Cd4Li2As2SeS (space group P-3m1), (10-10) surface plane | ML-r2SCAN+rVV10 | ionization energy 4.70 eV
CoTc6Cl15 (space group Im-3m) | ML-r2SCAN | electron effective mass 7.4 electron masses
Ge2As2O7 (space group P-1) | ML-r2SCAN | static dielectric constant 6.32
ZnAu4 (space group P4/mmm) | ML-r2SCAN | predicted band gap 0.00 eV
CaLa2Te2Se2 (space group P2/m), (001) surface plane, from the bulk band edges | ML-r2SCAN+rVV10 | ionization energy 4.21 eV
LaY2Co6Si6 (space group P4/nmm), (001) surface plane | ML-r2SCAN | surface energy 1.33 J/m²
Pmc21 AlInN2(100) [wurtzite (11-20)] on Fd-3m Si(100), fit 2 | ML-r2SCAN+rVV10 with HSE06 band edges | valence offset (film less substrate) -1.58 eV
junction between YInO3 and NaSb0.75Ta0.25O3, pseudomorphic on NdScO3(001) | an ML model of a dielectric-dependent hybrid + SOC (remark: this method failed a lab check) | hole barrier from the first layer into the second 0.61 eV